# Approximate values from a learned model for possibly hypothetical materials (not simulated directly)

crystal  symmetry  theory  cohesive energy [eV/atom]
NbCsTeO₅F₂  P2₁2₁2, #18  ML-r2SCAN+rVV10  4.90
Rb21Li22Be4Sb14P3  P-1  ML-r²SCAN  2.34
Sb₂O₅Mn  Aem2, #39  ML-r²SCAN  4.44
Au₅Ir₈  R3m, #160  ML-r²SCAN  5.53
BiIrBa₂O₆  I4/mmm, #139  ML-r²SCAN  4.95
W₂CsRb₃O₈  P3̄m1, #164  ML-r²SCAN  5.33
InK₄PCl₁₂  P4/mmm, #123  ML-r2SCAN+rVV10  3.09
C14H9TbN2O10  P-1  ML-r2SCAN+rVV10  5.55